Machine-learning estimates, not calculations

When a film of Pm-3m NbRh3 (111) on I4/mcm CuAl2 (110) is calculated with estimated r²SCAN+rVV10, the work of separation is 4.7 J/m^2. When I4/mmm TiAl3(112) on Cmcm NaAlF4(010) is calculated with estimated r²SCAN+rVV10 (remark: this method failed a lab check: work of separation), the work of separation is 0.3 J/m^2. When a film of Pnma Ca2Si (100) on R-3m B (10-11) is calculated with estimated r²SCAN+rVV10, the work of separation is 2.7 J/m^2. We ran estimated r²SCAN+rVV10 on a film of P63/mmc Pt2B (0001) on Fd-3m YNi2 (111) and found that its work of separation is 4 J/m^2. When a film of Pnma PtSi (101) on P63/mmc Hf3Al3C5 (0001) is calculated with estimated r²SCAN+rVV10, the work of separation is 3.2 J/m^2. When a film of P63/mmc Ti3Al (0001) on P6/mmm LaCu2 (10-10) is calculated with estimated r²SCAN+rVV10, the work of separation is 3.1 J/m^2. When Pa-3 CuS2(100) on Fm-3m SrSe(100) is calculated with estimated r²SCAN+rVV10 (remark: this method failed a lab check: work of separation), the work of separation is 0.4 J/m^2. We ran estimated r²SCAN+rVV10 on a film of Fm-3m Rb2O (111) on I4/m Ga2Te5 (100) and found that its work of separation is 0.4 J/m^2.